| Compound | Space group | Method | Result |
|---|---|---|---|
| NaLiBiSbO4 | P2 | ML-DFT-HSE06 | optical permittivity ε_opt 4.11 |
| ordered Sr0.5Ca0.5SiP2 | I-4 | ML-DFT-r2SCAN | optical permittivity ε_opt 8.6 |
| Be4WN4 | R3m | ML-DFT-r2SCAN | electronic part of the relative permittivity at the r²SCAN level 7.08 |
| BaMnPtO6 | P312 | ML-DFT-HSE06 | optical permittivity ε_opt 8.0 |
| AlRaH5 | Pna21 | ML-DFT-HSE06 | optical permittivity ε_opt 4.09 |
| TaPdBO6 | P1 | ML-DFT-HSE06 | optical permittivity ε_opt 5.91 |
| Ba6Ge2NF | P-62m | ML-DFT-HSE06 | optical permittivity ε_opt 13.0 |
| AlGa3Sb4TeS3 | Cm | ML-DFT-r2SCAN | electronic part of the relative permittivity at the r²SCAN level 9.2 |
| C5H3ClCuN2O2 | Pbcm | ML-DFT-HSE06 | optical permittivity ε_opt 3.17 |
| CsBiTi2O6 | R3 | ML-DFT-r2SCAN | electronic part of the relative permittivity at the r²SCAN level 4.78 |
| Sc3WO7 | Cmcm | ML-HSE06, on the structure from r2SCAN+U+rVV10 | optical permittivity ε_opt 4.82 |
| C16H6O8Pb2 | C2/m | ML-r2SCAN and r2SCAN+rVV10 | optical permittivity ε_opt 3.79 |